Values estimated by a neural network for known or invented materials (not calculations):

We ran ML-r2SCAN with hybrid band edges on amorphous Ta0.8Hf0.2O2.4 on GaN (remark: a learned potential made the glass; this method failed a lab check) and found that its CBO (Ta0.8Hf0.2O2.4 relative to GaN) is 1.36 eV.
When ZrTl2F6 (P-3m1, No. 164) is calculated with ML-r2SCAN meta-GGA, the electron effective mass m* is 0.75 m0.
We ran ML-r2SCAN+rVV10 on amorphous K19Sn13Se68 (remark: a learned potential made the glass) and found that its energy of formation ΔEf is -0.38 eV/atom.
When the (101) surface of TiMnGe2 (P4/nmm) is calculated with ML-r2SCAN meta-GGA, the surface formation energy is 1.41 J/m².
We ran ML-r2SCAN meta-GGA on Cu3Be2O5 (Amm2, No. 38) and found that its E_f is -1.57 eV/atom.
When C8H10I2TiN4O2 (C2/c, No. 15) is calculated with ML-r2SCAN+rVV10, the E_f is -0.39 eV/atom.
We ran ML-r2SCAN meta-GGA on the (60-1) face of ZnNi4Fe (C2/m, No. 12) and found that its work function Φ is 4.84 eV.
When Pd3P in contact with AlAs(001) is calculated with ML-r2SCAN meta-GGA, the interfacial energy σ is 0.53 J/m².
We ran an ML model of a learned potential on amorphous SiO2–MgO–Y2O3 (71.7 mol% SiO2, 21.4 mol% MgO, 7 mol% Y2O3) and found that its specific mass is 2.75 g cm⁻³.
We ran ML-r2SCAN meta-GGA on Hg5Nd2 (Ibam, No. 72) and found that its E_f is -0.47 eV/atom.
We ran ML-HSE06 hybrid DFT on BiSrRbTeO6 (P2_1, No. 4) and found that its predicted bandgap is 2.97 eV.
When Ni2MgEr2 (P4/mbm, No. 127) is calculated with ML-r2SCAN meta-GGA, the bulk resistivity at room temperature is 31.7 μΩ·cm.
When a CuAu(101) coating on Ca-terminated CaTiO3(010) (orthorhombic perovskite structure) is calculated with ML-r2SCAN+rVV10 with HSE06 band edges, the electron Schottky barrier is 1.47 eV.
We ran an ML model of the study of adsorption in HSE06+D4 (starting from r2SCAN's structures) on the (110) face of Al12GeO20 (I23, No. 197) and found that its ΔE_ads of H (HSE06-D4) is 0.02 eV.
We ran an ML model of the study of adsorption in HSE06 (starting from r2SCAN's structures) on the (111) surface of Rh6Ir2Zn (C2/m) and found that its H adsorption energy (HSE06) is -0.75 eV.
We ran ML-r2SCAN+rVV10 with HSE06 band edges on the BaTiF6(11-20)/tetragonal BaTiO3(100) heterojunction and found that its VBM of BaTiF6 relative to BaTiO3 is -3.21 eV.
We ran ML-r2SCAN+rVV10 on the (001) face of Ga2Cr3Rb6Se12 (Pmma, No. 51) (from the bulk band edges) and found that its E_vac − E_VBM is 4.21 eV.
We ran ML-r2SCAN+rVV10 on single-layer Bi2Se3/Cu(110) and found that its ideal work of separation (unrelaxed) is 1.64 J/m².
We ran ML-r2SCAN meta-GGA on amorphous Co44Fe13B29P14 (remark: a learned potential made the glass; the modulus is about 15% above a fully relaxed glass's) and found that its Young's modulus is 197 GPa.
We ran ML-r2SCAN meta-GGA on Sn2Co12Ga3Hf6C5 (R3m, No. 160) and found that its plasma energy ħω_p is 1.60 eV.
When GaCaSr (C2/m, No. 12) is calculated with ML-r2SCAN meta-GGA, the predicted bandgap is 0.00 eV.
When (Ag,V)Ox-inserted amorphous SiO2/HfO2 (inserted cations: 50% Ag, 50% V) is calculated with ML-r2SCAN meta-GGA (remark: a learned potential made the glass; this method failed a lab check; the HfO2 is largely crystalline), the ΔVth is -0.616 V.
We ran ML-r2SCAN meta-GGA on a pair of La_Ta and Ta_La antisite defects in PtTaLa (P4/nmm, No. 129) (charge: 0) and found that its site-exchange energy for two neighboring atoms is 2.50 eV.
When antisite chlorine on the oxygen sublattice in yttrium oxide chloride (P4/nmm, No. 129) is calculated with ML-r2SCAN with HSE06 band edges (remark: further charges may be stable), the (0/+) charge transition level above the VBM is 5.82 eV.
We ran ML-HSE06 + SOC on an In0.0625Al0.8125Ga0.125As/Ga0.8125In0.1875As heterostructure, coherently strained to (001)-oriented GaAs (remark: this method failed a lab check) and found that its CBM of In0.1875Ga0.8125As relative to In0.0625Al0.8125Ga0.125As is -0.38 eV.
When antisite nitrogen on the hydrogen sublattice in KN3H8 (C222_1, No. 20) is calculated with ML-r2SCAN with HSE06 band edges (remark: further charges may be stable), the (−/0) charge transition level above the VBM is 3.26 eV.
We ran ML-r2SCAN+rVV10 on SrWO4(101) with a Nb4O5(201) overlayer (remark: this method failed a lab check) and found that its W_sep is 1.10 J/m².
When Nb on Hf's site in HfS2 (R-3m) (in the growth that favours it most) is calculated with ML-r2SCAN+rVV10 with HSE06 band edges (remark: further charges may be stable), the midgap formation energy is 0.67 eV.
We ran ML-r2SCAN meta-GGA on Al6CuCa (P4/mmm, No. 123) and found that its E_f is -0.21 eV/atom.
When a film of crystalline MoReC2 on a-ZrO2 is calculated with ML-r2SCAN meta-GGA (remark: a learned potential made the glass; this method failed a lab check), the EWF is 4.25 eV.
We ran an ML model of a dielectric-dependent hybrid + SOC on a SrSnO3/Sr0.5Pb0.5Zr0.5Hf0.5O3 heterostructure, coherently strained to (001)-oriented BiScO3 (remark: this method failed a lab check) and found that its CBM of Sr0.5Pb0.5Zr0.5Hf0.5O3 relative to SrSnO3 is 1.33 eV.
When the (0001) face of Ga3ZnCu3 (R3m, No. 160) is calculated with ML-r2SCAN meta-GGA, the surface formation energy is 0.91 J/m².